Output of a DFT surrogate for materials that may not exist (not simulated directly).

[ML-r²SCAN] YHf₂Mn₉ (space group P6/mmm): minimum Drude plasma frequency over polarization directions = 1.4 eV
[ML-r²SCAN] Ag2ZnInSe4 (space group I-42m): minimum Drude plasma frequency over polarization directions = 2.0 eV
[ML-r²SCAN] Au₇Ga₅ (space group Pnma): minimum Drude plasma frequency over polarization directions = 4.1 eV
[ML-r²SCAN] YAu₄Sn (space group Cmmm): minimum Drude plasma frequency over polarization directions = 4.5 eV
[ML-r²SCAN] AuSc6Se3O2 (space group C2/m): minimum Drude plasma frequency over polarization directions = 1.7 eV
[ML-r²SCAN] Ca₂Ce₂CuNiIr (space group Cmce): minimum Drude plasma frequency over polarization directions = 1.8 eV
[ML-r²SCAN] Pt₅ScRh₆ (space group Cmmm): minimum Drude plasma frequency over polarization directions = 4.4 eV
[ML-r²SCAN] Nb₂In₃Ni₄ (space group P-62m): minimum Drude plasma frequency over polarization directions = 1.7 eV